Properties predicted by machine learning

Calculations on an O atom occupying a Sb lattice site in TmPtSb (#216) (in the growth that favours it most) with ML-r²SCAN with HSE06 band edges (remark: further charges may be stable) yield an E_form (EF at midgap) of 4.31 eV. With ML-r²SCAN+U and HSE06, we obtain for NiZr2O5 (P-1) an ion-clamped dielectric constant of 4.46. Calculations on Li₂CuCr₂O₈ (#2) with ML-r2SCAN meta-GGA (remark: without LO-TO splitting) yield a highest phonon wavenumber at q = 0 (without LO–TO splitting) of 982 cm^-1. Calculations on a Si atom occupying a Sb lattice site in CdInSbTe (#160) with ML-HSE06 hybrid DFT (remark: further charges may be stable) yield an acceptor ionization energy (0/-) of 0.02 eV. Calculations on Y₂Ru (#139) with ML-r²SCAN, quasi-harmonic to first order yield a direction-averaged linear expansion coefficient αL(300 K) computed with the r2SCAN functional of 8.7 ppm/K. With ML-HSE06 hybrid DFT, we obtain for Ca₂Al₂O₅ (#69) a predicted band gap Eg of 4.97 eV. With ML-r2SCAN meta-GGA, we obtain for melt-quenched amorphous SiO₂–B₂O₃–P₂O₅ (78.8 mol% SiO₂, 17 mol% B₂O₃, 4.2 mol% P₂O₅) (remark: a learned potential made the glass) a low-frequency dielectric constant of 3.71. Calculations on the Fe₅AlB₂(001) surface (#140) with ML-r2SCAN meta-GGA yield a surface energy γ of 2.23 J/m2. With ML-r2SCAN meta-GGA, we obtain for a Zr₃Si₂/boron phosphide (110) Schottky contact an interfacial energy of 1.05 J/m2. Calculations on HgCd₄S₃ (#12) with ML-r2SCAN meta-GGA yield a formation enthalpy of -0.47 eV per atom. With ML-r²SCAN+rVV10, we obtain for amorphous Zn51Si36B13 oxide (remark: a learned potential made the glass) a material density of 3.70 g/cm³. Calculations on LaTaO4 (I41md) with ML-HSE06 hybrid DFT yield an ε(0) of 47.7. With ML-r2SCAN meta-GGA, we obtain for SrLa₃SbSe₄ (#62) a high-frequency dielectric constant ε∞ (r2SCAN) of 8.8. With ML-r²SCAN with hybrid band edges, we obtain for amorphous Sn2Lu2O7 on GaN (remark: a learned potential made the glass; this method failed a lab check) a conduction-edge offset (barrier for electrons) of -0.30 eV. Calculations on cubic copper niobium selenide (110) on orthorhombic molybdenum trioxide (100) with ML-r²SCAN+rVV10 (remark: this method failed a lab check) yield an ideal work of separation of 0.46 J/m2. Calculations on a F atom occupying an O lattice site in orthorhombic Sc₂Mo₃O₁₂ with ML-r²SCAN with HSE06 band edges (remark: further charges may be stable) yield a (+/0) level relative to the valence band maximum of 4.07 eV.